Approximate values: calculated results with some random noise added.

The approximate r²SCAN prediction for the metastable acceptor ionization energy (0/−1) of the complex formed by O-site F and Si-site Zr (FO–ZrSi) in alpha-quartz silica (P3$_2$21, No. 154) is about 4.24 eV.
Approximate r²SCAN | Cr migration by the interstitial mechanism in HfO2 (Pca21, polar orthorhombic, charge +3, unpaired electrons: 3) | upper-bound migration barrier for 3D percolation | 4.01 eV
The barrier height Φ$_{Bp}$ for a Li/ZnO(000$\bar{1}$) Schottky junction (remark: this method failed its lab check), according to approximate r2SCAN with HSE06 band edges, is about 2.6 eV.
The binding energy E$_b$ (energy released on pairing) for neutral defects for the complex formed by Si-site B and a Ge vacancy (BSi–VGe) in zinc blende SiGe (an ordered alloy) (remark: B_Si–v_Ge(0) can rearrange into a lower defect; B_Si(-1) can rearrange into a lower defect; v_Ge(0) can rearrange into a lower defect), according to approximate HSE06, is about 0.82 eV.
For substitutional Mg on the Al or Ga site at the AlAs/GaAs(001) heterointerface (1.56×10¹⁴ per cm²), the approximate r²SCAN segregation energy E$_{seg}$ from the AlAs interior is about -0.05 eV.
For the (0/−2) thermodynamic transition level above the valence band edge of the complex formed by Ge-site B and interstitial F (B$_{Ge}$–F$_{i}$) in zinc blende SiGe (an ordered alloy) (remark: B_Ge–F_i(0) can rearrange into a lower defect; B_Ge–F_i can rearrange into a lower defect), approximate r²SCAN yields 0.8 eV.
For Te replacing Ge or Si at the interface between Si$_{0.75}$Ge$_{0.25}$ and the Si(001) substrate (1.69×10¹⁴ per cm²) (remark: the alloy is an ordered stand-in), the partition energy in Si$_{0.75}$Ge$_{0.25}$ relative to Si at the approximate r²SCAN level of theory is about -0.08 eV.
System: substitutional Zn on the Al or Ga site at the Al$_{0.25}$Ga$_{0.75}$N/GaN(0001) heterointerface (2.85×10¹⁴ per cm²); functional: approximate r²SCAN; segregation energy E$_{seg}$ from the GaN interior: -0.01 eV.
The migration energy along [0 1 0] obtained with approximate HSE06 for interstitial F (F$_{i}$) diffusion in β-gallium oxide (singly negative) is about 0.57 eV.
Method: approximate HSE06; property: highest saddle-point energy for solute jumps; structure: vacancy-mediated Be diffusion on the B sublattice in zinc blende boron arsenide (net charge -4) (remark: The guest and the vacancy have formal charges of one sign, so they may repel, and be kept together only by the definition; In r2SCAN a form with the empty site further from the guest, or the host further rearranged, lies up to 0.3 eV below the lowest compact form; The r2SCAN search in 216 sites also met a path whose top is at only about 3.1 eV); value: about 1.93 eV.
